Estimated by a model fitted to DFT

crystal & space group & system & functional & remark & result \\
\hline
BeO & P63mc & Br migration by the interstitial mechanism, wurtzite, charge -1 & ML-estimated HSE06 & - & migration barrier 1.86 eV \\
CuAu-I ordered In$_{0.5}$Ga$_{0.5}$As & P$\bar{4}$m2 & carbon substitutional on gallium adjacent to a tellurium substitutional on arsenic, ordered alloy & ML-predicted HSE06 & shallow levels aren't counted & (0/+2) level relative to the valence band maximum 0.49 eV \\
β-carborundum & - & titanium substitutional on silicon adjacent to the vanadium interstitial & ML-estimated HSE06 & shallow levels aren't counted & (0/+1) level relative to the valence band maximum 1.85 eV \\
monoclinic gallium sesquioxide & - & molybdenum substitutional on gallium adjacent to a tin substitutional on gallium & estimated HSE06 & - & pair binding energy (neutral pair from neutral constituents, positive if bound) -0.03 eV \\
baddeleyite (zirconium(IV) oxide) & - & barium substitutional on zirconium adjacent to a titanium substitutional on zirconium & ML-predicted HSE06 & - & pair binding energy (Ba$_\text{Zr}^{-2}$ + Ti$_\text{Zr}^{0}$ → (Ba$_\text{Zr}$–Ti$_\text{Zr}$)$^{-2}$, positive if bound) 0.68 eV \\
hexagonal lanthanum sesquioxide & - & silicon substitutional on lanthanum adjacent to the potassium interstitial & ML-HSE06 & - & pair binding energy (E$_F$ at the CBM, positive if bound) 0.36 eV \\
BN & F-43m & Co migration by the interstitial mechanism, zinc-blende, charge +3 & ML-estimated r2SCAN & - & migration barrier 1.88 eV \\
zinc-blende GaSb & F-43m & Y on Ga's site next to interstitial Cl & estimated HSE06 & - & pair binding energy (neutral pair from neutral constituents, positive if bound) 0.29 eV \\
HfO2 & P21/c & As migration by the interstitial mechanism, monoclinic, charge +5 & ML-predicted r2SCAN & - & migration barrier 2.74 eV \\
diamond-cubic Ge & Fd-3m & B on Ge's site next to Cl on Ge's site & ML-HSE06 & - & pair binding energy (E$_F$ at the CBM, positive if bound) 0.19 eV \\
MgO & Fm-3m & Ga on Mg's site next to Mn on Mg's site & surrogate HSE06 & - & pair binding energy (Ga$_\text{Mg}^{-1}$ + Mn$_\text{Mg}^{0}$ → (Ga$_\text{Mg}$–Mn$_\text{Mg}$)$^{-1}$, positive if bound) 0.43 eV \\
AlN (aluminium nitride) & - & arsenic substitutional on nitrogen adjacent to a zinc substitutional on aluminum & ML-predicted HSE06 & shallow levels aren't counted & (0/+1) level's depth below the conduction band minimum 4.19 eV \\
wurtzite GaN & P63mc & Sb on Ga's site next to interstitial Cl & surrogate HSE06 & shallow levels aren't counted & (+2/+3) level relative to the valence band maximum 1.36 eV \\
zinc blende Si$_{0.5}$Ge$_{0.5}$ & - & phosphorus substitutional on germanium adjacent to the potassium interstitial, ordered alloy & ML-estimated HSE06 & - & pair binding energy (P$_\text{Ge}^{+1}$ + K$_\text{i}^{+1}$ + 2 e⁻ → (P$_\text{Ge}$–K$_\text{i}$)$^{0}$, positive if bound) 0.27 eV \\
anatase titanium(IV) oxide & I4$_1$/amd & aluminum substitutional on titanium adjacent to a sulfur substitutional on oxygen & estimated HSE06 & - & pair binding energy (Al$_\text{Ti}^{-1}$ + S$_\text{O}^{+4}$ → (Al$_\text{Ti}$–S$_\text{O}$)$^{+3}$, positive if bound) 1.26 eV \\
θ-aluminum(III) oxide & C2/m & germanium substitutional on aluminum adjacent to the manganese interstitial & surrogate HSE06 & - & pair binding energy (neutral pair from neutral constituents, positive if bound) 1.1 eV \\